* Pt1 Rh1 Ta1 (Pnma), (0 0 1) face: ML-DFT-r2SCAN work function 4.7 eV
* Ni23B6 (Fm-3m), (100) surface: ML-DFT-r2SCAN work function 4.8 eV
* Yb2Pb (P63/mmc), (10-12) surface: ML-DFT-r2SCAN work function 3.3 eV
* Co2 Nb1 W1 (Im-3), (1 1 0) face: ML-DFT-r2SCAN work function 4.5 eV